Estimates, from a fitted model

# ML-estimated elastic constant C33 [GPa]; ML-estimated compression modulus [GPa]
BaCrO2: 150, 90
Ba₁₄Ga₄O₂₆Sn₃: 200, 99
CPt: 509, 234
DyNb₂P₃S₆: 140, 77
PrNb7O19: 300, 178
Fe₃O₆Se: 210, 115
AgBS₂: 80, 79
F₂₄Mo₃Rb₄Re₂: 42, 23.1
HfS₁.₉Te₀.₁: 40, 38.5
VSi₁.₂₅B₀.₇₅ (space group P6₂22): 400, 198
K₃LiMo₂O₈: 51, 28.6
AlTb₃: 80, 51
Nd2BaIBr7: 49, 27.5
Fe₀.₉₉Cd₀.₀₁CO₃ (space group R-3c): 130, 117
BeGe2: 160, 79
SnTe₀.₀₃S₀.₉₇: 38, 34.2
Gd₆Ir₆Pr: 170, 107
TiCa₀.₃₆Ni₀.₆₄O₃: 310, 186
N₈Si₃Ti₃: 370, 194
Ca0.9Mg0.1Sb4: 66, 35.6
Co₃GdTa: 250, 151
La0.5Sr0.45Eu0.05Fe0.3Cu0.7O3: 250, 143
Li₂.₇K₀.₃N: 90, 40.9
Si₀.₅₅Fe₁.₄₅O₃: 280, 165